Neither calculated nor measured, every value below is a machine-learned model's estimate of what the named method would find. Some random noise has been added.

Property: binding energy (positive if they attract) (between neutral defects); system: a substitutional Mo impurity at the Ce site complexed with the Na interstitial in fluorite CeO2; surrogate HSE06 value: 0.8 eV.
The table lists the surrogate r2SCAN best-site segregation energy for an interface between TaRh<sub>3</sub> and Si (110) containing S at an interstitial site (remark: an idealized interface) as -1.2 eV.
Surrogate HSE06 | the AlV cluster in Ge after capturing an extra Na atom between lattice sites (remark: all defects neutral) | incremental interstitial binding energy | about 1.4 eV
The surrogate r2SCAN functional places the interfacial work of separation for a film of Au (001) on ZrO<sub>2</sub> (210) (polar orthorhombic hafnia structure) with 2.6 atoms of F per square nanometre at the interface (remark: not checked against measurements) at 0.6 J/m2.
Q: What is the surrogate HSE06 binding energy (positive if they attract) (between neutral defects) for a vacancy of As next to interstitial Ta in CuAu-I ordered InGaAs2 (P-4m2, an ordered alloy)? A: 2.3 eV.
Within the surrogate HSE06 approximation, the association energy (isolated defects minus complex) for neutral pair from neutral constituents for Ag on In's site next to interstitial Cr in bixbyite In2O3 (Ia-3) takes the value 4.58 eV.
The surrogate r2SCAN prediction for the interface segregation energy (referenced to the dopant inside the semiconductor, negative if the best interface site attracts it) of substitutional As on the Si site at the junction of Ni<sub>3</sub>Sn<sub>4</sub> (relaxed from COD 2106093) and Si (001) (remark: an idealized interface) is -0.82 eV.
For a single C interstitial trapped by a vacant site bordered by one Bi in substitutional positions in silicon (Si) (remark: all defects neutral), the surrogate HSE06 incremental interstitial binding energy is 4.57 eV.
